Estimated by a model fitted to DFT

monoclinic HfO2 (space group P21/c), interstitial nitrogen beside interstitial copper
functional: ML-predicted HSE06
binding energy with pair and constituents neutral: 3.28 eV

zincite (ZnO), K_Zn substitutional defect and a single O vacancy side by side
functional: ML-predicted HSE06
binding energy for K_Zn(-1) + v_O(0) → K_Zn–v_O(-1): 0.76 eV

beta-Ga2O3 (space group C2/m), B on Ga's site next to interstitial Co
functional: ML-estimated HSE06
remark: shallow levels aren't counted
+2/+1 level, VBM-referenced: 2.67 eV

4H-SiC, Ge occupying one Si site adjacent to the Co_i defect
functional: ML-predicted HSE06
remark: shallow levels aren't counted
0/-1 ionization level above the VBM: 3.04 eV

baddeleyite (ZrO2), single W atom replacing Zr in the first coordination shell of Ta substituting for Zr
functional: ML-predicted HSE06
binding energy for Ta_Zr(+1) + W_Zr(+2) → Ta_Zr–W_Zr(+3): -0.18 eV

α-quartz SiO2, Be atom occupying a Si site next to a Zr_Si substitution
functional: estimated HSE06
remark: shallow levels aren't counted
(0/-1) level measured from the valence band maximum: 2.66 eV

θ-Al2O3, N on the O sublattice and a single Na interstitial side by side
functional: estimated HSE06
binding energy evaluated at mid-gap: 0.84 eV

cubic Y2O3 (space group Ia-3), complex of Al at an Y site and Sr replacing an Y atom
functional: surrogate HSE06
energy released by the reaction Al_Y(+1) + Sr_Y(-1) → Al_Y–Sr_Y(0): 0.61 eV

hexagonal La2O3, one Cd atom in place of a host La atom with interstitial K as its nearest neighbour
functional: surrogate HSE06
complex binding energy, Cd_La(+1) + K_i(+1) → Cd_La–K_i(+2): 0.46 eV

diamond, I in interstitial configuration with charge 0
functional: ML-r2SCAN
migration barrier: 5.65 eV

rutile SnO2, nearest-neighbor pair of Zn in place of one Sn atom and Sc at a Sn site
functional: ML-HSE06
reaction energy gain for Sc_Sn(-1) + Zn_Sn(-1) → Sc_Sn–Zn_Sn(-2): 0.22 eV

zinc-blende CdTe, nearest-neighbor pair of a Cl_Te substitution and a Be atom occupying a Cd site
functional: surrogate HSE06
pair binding energy (Be_Cd(0) + Cl_Te(+1) → Be_Cd–Cl_Te(+1)): -0.03 eV

wurtzite AlN (space group P63mc), Ge on Al's site next to interstitial vanadium (V, which isn't a vacancy)
functional: estimated HSE06
remark: shallow levels aren't counted
(3+/2+) thermodynamic transition level above the valence band edge: 2.01 eV

alpha-SnO (space group P4/nmm), Ta_Sn-Fe_i pair
functional: surrogate HSE06
pair binding energy at total charge +1: 0.09 eV

HfSiO4 (space group I41/amd), Ti on Hf's site next to interstitial N
functional: ML-predicted HSE06
binding energy (positive if they attract) (Fermi level at the valence band's top): 0.85 eV

anatase TiO2, As_int(+3)
functional: estimated r2SCAN
diffusion barrier: 1.37 eV

zinc-blende GaSb, Br interstitial [-1]
functional: ML-HSE06
rate-limiting migration barrier: 1 eV

Cu2O (space group Pn-3m), Fe interstitial in charge state +2, cuprite
functional: estimated r2SCAN
hopping barrier for long-range diffusion: 0.62 eV

LiTaO3, interstitial Cd atom in charge state 0, rhombohedral
functional: ML-r2SCAN
migration enthalpy: 0.81 eV

diamond cubic Si, substitutional Ca on the Si sublattice next to a Cl interstitial
functional: estimated HSE06
pair binding energy for a Fermi level at the conduction band's bottom: 1.42 eV

α-quartz GeO₂, interstitial vanadium diffusion, charge state 0
functional: estimated r²SCAN
migration barrier: 0.69 eV

SiGe, ordered as zinc blende (the real alloy is random), V_Ge-Co_i pair
functional: estimated HSE06
binding energy of the -2 complex: 2.17 eV

zinc-blende ZnTe, oxygen interstitial beside carbon substituting for zinc
functional: surrogate HSE06
pair binding energy at total charge +2: 0.54 eV

zinc-blende InP (space group F-43m), nearest-neighbour configuration of Na substituting for In and the B-on-In substitution
functional: surrogate HSE06
binding energy at E_F = mid-gap: 0.2 eV